Values estimated by a neural network (not simulated directly)

At the ML-DFT (r2SCAN) level, Sn2AsSe (P4/mmm) shows a R at λ = 550 nm of 71 %. At the ML-DFT (r2SCAN) level, C2Si2In (P4/mbm) shows a R at λ = 550 nm of 31 %. At the ML-DFT (r2SCAN) level, lutetium vanadium selenide (Lu3V8Se10) (C222) shows a R at λ = 550 nm of 33 %. At the ML-DFT (r2SCAN) level, cobalt rhodium silver nitride (CoRh2AgN) (P4/mmm) shows a R at λ = 550 nm of 54 %.